Estimates, from a fitted model

Table. ML-estimated energy gap [eV].
MgFeI4O12, 2.45
Ba3Al0.318Bi0.742N0.97O0.05, 0.45
Bi0.4Ga1.6O3, 3.44
TeBr3, 2.16
Ca0.94F2Sr0.06 [Fm-3m], 11.14
CeCd3As3, 0.39
Ba0.98Sr0.02MnSO, 2.26
Ba2S2Te2Zr, 0.87